Y2PdPt5 [Pbam], (110) facet
functional: ML-DFT-r2SCAN
surface energy per unit area: 1.85 J m⁻²

B4O3N2 [C2/c], (11-1) surface
functional: ML-r2SCAN+U
surface energy per unit area: 1.09 J m⁻²

Ag6Cl5Br [P3m1], (10-10) facet
functional: ML-r2SCAN+rVV10
surface energy per unit area: 0.27 J m⁻²

Al2ZrSe5 [Pnma], (100) facet
functional: ML-DFT-r2SCAN
surface energy per unit area: 0.12 J m⁻²

GdYO3 [Cm], (20-1) facet
functional: ML-DFT-r2SCAN
surface energy per unit area: 1.01 J m⁻²

Na2Mn2GaTe5 [C2], (110) facet
functional: ML-DFT-r2SCAN
surface energy per unit area: 0.23 J m⁻²

TiRhSi2 [Fm-3m], (111) facet
functional: ML-DFT-r2SCAN
surface energy per unit area: 0.97 J m⁻²

MnMo2Al3 [P4/mmm], (211) facet
functional: ML-DFT-r2SCAN
surface energy per unit area: 2.01 J m⁻²

BaSb4Ir [P-1], (001) facet
functional: ML-DFT-r2SCAN
surface energy per unit area: 0.47 J m⁻²

Tl3Pm2ErTe6 [C2/m], (112) facet
functional: ML-r2SCAN+rVV10
surface energy per unit area: 0.46 J m⁻²

K7NaPb8O12 [P1], (001) facet
functional: ML-DFT-r2SCAN
surface energy per unit area: 0.34 J m⁻²

KAl6Fe12Ge4 [P-3m1], (01-11) facet
functional: ML-r2SCAN+rVV10
surface energy per unit area: 1.40 J m⁻²